compound  symmetry  method  remark  result
tetragonal Br₄Cl₂CrF₁₂Ni₂(100) slab  I4̄  an ML model of the study of adsorption in HSE06 (starting from r2SCAN's structures)  -  HSE06 adsorption energy of OH 1.25 eV
a-Nb₀.₇₅Si₀.₂₅Ox  -  ML-r2SCAN  a learned potential made the glass  ε(0) 15.6